Machine-learning estimates:

Formula  Space group  Functional  Elastic shear modulus [GPa]
InNb7O4  P4/mmm  ML-DFT (r2SCAN)  74
HfNi6Ta  P4/mmm  ML-DFT (r2SCAN)  97